Neural-network predictions (not calculations)

[ML-r2SCAN] Se2MnW3Mo6 (P3m1): volume-specific absorption cross-section σ_abs/V of a small sphere in H₂O (400–700 nm) = 9.6 μm²/μm³